Surrogate-model predictions

[ML-estimated HSE06 hybrid DFT] ZnO (zinc(II) oxide), diffusion of zinc-site iron via zinc vacancies, q=-1: migration barrier = 1.39 eV
[estimated HSE06 hybrid DFT] beta-gallia in C2/m, Li_i-Li_i associate: binding energy (positive if they attract) (Fermi level at mid-gap) = -0.19 eV
[ML-predicted HSE06 hybrid DFT] cubic diamond (carbon), Zn_C-Se_C associate (remark: shallow levels aren't counted): transition level above valence band (+2/+1) = 0.16 eV
[estimated HSE06 hybrid DFT] corundum (aluminium oxide), Cr_i-Y_Al associate: binding energy (positive if they attract) (Y_Al(0) + Cr_i(-1) + e⁻ → Y_Al–Cr_i(-2)) = 0.7 eV
[ML-HSE06 hybrid DFT] ZnSe (zinc(II) selenide), Ge_Zn-C_Zn associate: binding energy (positive if they attract) (C_Zn(0) + Ge_Zn(0) → C_Zn–Ge_Zn(0)) = 0.77 eV
[ML-estimated HSE06 hybrid DFT] MgO (magnesia), Sn_Mg-Mn_Mg associate: binding energy (positive if they attract) (Mn_Mg(+2) + Sn_Mg(+2) → Mn_Mg–Sn_Mg(+4)) = -1.56 eV
[ML-estimated HSE06 hybrid DFT] rutile titania, Sr_Ti-Mo_Ti associate: binding energy (positive if they attract) (between neutral defects) = 4.15 eV
[estimated HSE06 hybrid DFT] HfO2 in Pca21, Sn on Hf's site next to a vacancy of Hf (remark: shallow levels aren't counted): transition level above valence band (0/-1) = 1.63 eV
[surrogate HSE06 hybrid DFT] InGaZnO4 (indium gallium zinc oxide) in P2/m, Mn_i-Mg_In associate, an ordered alloy: binding energy (positive if they attract) (Mg_In(-1) + Mn_i(+3) → Mg_In–Mn_i(+2)) = 1.83 eV
[estimated HSE06 hybrid DFT] c-boron nitride, V_B-Ge_B associate: binding energy (positive if they attract) (Ge_B(+1) + v_B(-2) → Ge_B–v_B(-1)) = 2.32 eV
[ML-predicted HSE06 hybrid DFT] Sc2O3 in Ia-3, Hf migration by the interstitial mechanism, bixbyite, charge +4: migration barrier = 2.28 eV
[estimated HSE06 hybrid DFT] Si2N2O (disilicon dinitride oxide) in Cmc2_1, Li_i-Hf_Si associate: binding energy (positive if they attract) (Hf_Si(0) + Li_i(+1) → Hf_Si–Li_i(+1)) = 0.34 eV
[ML-estimated HSE06 hybrid DFT] alpha-quartz silicon dioxide in P3_221, N_i-Zn_Si associate: binding energy (positive if they attract) (Zn_Si(-2) + N_i(0) → Zn_Si–N_i(-2)) = 0.28 eV
[surrogate HSE06 hybrid DFT] bixbyite In2O3 in Ia-3, S on O's site next to interstitial Ni: binding energy (positive if they attract) (between neutral defects) = 0.29 eV
[surrogate HSE06 hybrid DFT] zinc-blende GaAs in F-43m, Si on As's site next to interstitial Li: binding energy (positive if they attract) (Si_As(-1) + Li_i(+1) → Si_As–Li_i(0)) = 0.37 eV
[ML-HSE06 hybrid DFT] wurtzite beryllia, H_i-Mg_Be associate: binding energy (positive if they attract) (Mg_Be(0) + H_i(-1) → Mg_Be–H_i(-1)) = 0.62 eV